# Values estimated by a neural network for materials that may not exist

* (110) barium iron tantalate surface in Fm-3m, #225: an ML model of the study of adsorption in HSE06 (starting from r2SCAN+rVV10's structures) Ead of O using HSE06 2.30 eV
* Na2PtO2(001)/Ag2BaS2(0001) heterojunction: ML-r2SCAN+rVV10 with HSE06 band edges valence-band offset (Na2PtO2 minus Ag2BaS2) 0.55 eV
* Sc4Si2O in Fd-3m: ML-r2SCAN shear modulus 57 GPa
* Ge0.5Nb0.5O1.93N0.21/InP: ML-r2SCAN with hybrid band edges (remark: a learned potential made the glass; this method failed a lab check) conduction-band offset (Ge0.5Nb0.5O1.93N0.21 minus InP) 1.55 eV
* UScPuLi3S6 in Pm, #6, at T = 300 K: ML-r2SCAN+rVV10 κ_lat without phonon-isotope scattering 3.06 W m-1 K-1
* (100) CrRaF4 surface in I4/mcm, #140: ML-r2SCAN+U ionization energy 4.68 eV
* (11-20) Zn2O2 surface in P-62m, #189, from the bulk band edges: ML-HSE06 ionization energy 6.84 eV
* InNbO4(110)/TiS3(001) heterojunction: ML-r2SCAN+rVV10 with HSE06 band edges valence-band offset (InNbO4 minus TiS3) -1.71 eV
* Al2O3/crystalline V3Ni interface: ML-r2SCAN (remark: a learned potential made the glass; this method failed a lab check) effective work function (EWF) 4.03 eV
* WPt3V2Ba5O19 in P-1, #2: ML-r2SCAN effective hole mass 5.8 m0
* Mo(110) on LiYF4(101) (scheelite structure): ML-r2SCAN+rVV10 (remark: this method failed a lab check) interfacial work of separation 0.63 J/m²
* MoCrYO6 in P-31c, #163: ML-r2SCAN+U and HSE06 static dielectric constant κ 24.9
* PtSi/4H-SiC(0001) Schottky contact: ML-r2SCAN specific interfacial energy 1.35 J/m²
* In0.0625Al0.1875Ga0.75P/GaP heterojunction, pseudomorphic on GaP(110): ML-HSE06+SOC (remark: this method failed a lab check) valence-band offset (In0.0625Al0.1875Ga0.75P minus GaP) -0.06 eV
* TaSn2 on AlGaAs2(110): ML-r2SCAN specific interfacial energy 0.95 J/m²
* ZrO2/Mo3Sc interface, interfacial oxygen 2 nm⁻²: ML-r2SCAN (remark: a learned potential made the glass) work per unit area to separate the interface without relaxation 4.00 J/m²
* Hg0.5Zn0.1875Mg0.3125Se/AlxGa1−xAs (x = 0.4375) heterojunction, pseudomorphic on InP(001): ML-HSE06+SOC (remark: this method failed a lab check) valence-band offset (Hg0.5Zn0.1875Mg0.3125Se minus Al0.4375Ga0.5625As) -0.58 eV
* PtNiCa in Imma, #74: ML-r2SCAN, quasi-harmonic to first order direction-averaged linear expansion coefficient αL(300 K) computed with the r2SCAN functional 12.3 10⁻⁶/K
* amorphous Tb56Si40Ta4 oxide: ML-HSE06 (remark: a learned potential made the glass) estimated electronic gap counting tail states 5.47 eV
* a-Al-Ta-Si-La-O-N (cation ratio Al:Ta:Si:La = 38:30:28:4, N/(N+O) = 0.3): ML-r2SCAN (remark: a learned potential made the glass) estimated electronic gap counting tail states 2.74 eV
* amorphous Mg80Ta20 oxynitride with 61% N: ML-r2SCAN+rVV10 (remark: a learned potential made the glass) Young modulus 131 GPa
* KTaO3/KTaxNb1−xO3 (x = 0.25) heterojunction, pseudomorphic on KTaO3(001): an ML model of a dielectric-dependent hybrid+SOC (remark: this method failed a lab check) valence-band offset (KTaO3 minus KTa0.25Nb0.75O3) -0.16 eV
* Ta2Se/1L-GeS junction: ML-r2SCAN+rVV10 energy per unit area to separate the interface into unrelaxed slabs 0.33 J/m²
* (010) InAsO3 surface in Pnma, #62: ML-r2SCAN ionization energy 6.00 eV